Machine-learning estimates, not calculations

Task: estimate the estimated HSE result for Hf-site Sr complexed with O-site As in baddeleyite-type HfO₂.
Answer: complex binding energy for neutral defects (positive if bound) 3.83 eV